Machine-learning estimates, not calculations

With ML-predicted r2SCAN+rVV10, we obtain for ZrSi2-type HfGe2(001) on a cubic YH2(111) substrate a W_sep of 1.85 J/m^2.
Calculations on orthorhombic PdGe(101) on a zircon-type TaBO4(110) substrate with ML-predicted r2SCAN+rVV10 (remark: this method failed a lab check: work of separation) yield a W_sep of 0.71 J/m^2.
Calculations on cubic KCl(110) on a tetragonal AgAlSe2(101) substrate with ML-predicted r2SCAN+rVV10 yield a W_sep of 0.59 J/m^2.
Calculations on bcc V(110) on a monoclinic Bi2O3(010) substrate with ML-predicted r2SCAN+rVV10 (remark: this method failed a lab check: work of separation) yield a W_sep of 1.99 J/m^2.
With ML-predicted r2SCAN+rVV10, we obtain for tetragonal LuVO4(100) on a zircon-type TbVO4(100) substrate a W_sep of 1.66 J/m^2.
With ML-predicted r2SCAN+rVV10, we obtain for tetragonal Ta2Si(112) on a tetragonal ZrS(001) substrate a W_sep of 1.92 J/m^2.
Calculations on Cmcm LaRh(010) on P-4m2 AlInAs2(001) [zincblende (100)] with ML-predicted r2SCAN+rVV10 (remark: this method failed a lab check: work of separation) yield a W_sep of 1.94 J/m^2.
Calculations on cubic SrHg(100) on a tetragonal TaP(103) substrate with ML-predicted r2SCAN+rVV10 yield a W_sep of 1.93 J/m^2.
With ML-predicted r2SCAN+rVV10, we obtain for cubic PtAl(111) on a rhombohedral ZrCl2(0001) substrate (remark: this method failed a lab check: work of separation) a W_sep of 0.37 J/m^2.
Calculations on P-3m1 Co2AlSi2(01-11) on P63/mmc La(0001) with ML-predicted r2SCAN+rVV10 yield a W_sep of 2.72 J/m^2.
With ML-predicted r2SCAN+rVV10, we obtain for Ba(110)/W-terminated W2B(001) (remark: this method has passed no lab check, and failed one on pairs that react) a W_sep of 2.1 J/m^2.
With ML-predicted r2SCAN+rVV10, we obtain for Fm-3m Al(111) on Pnma IrGe(001) a W_sep of 2.66 J/m^2.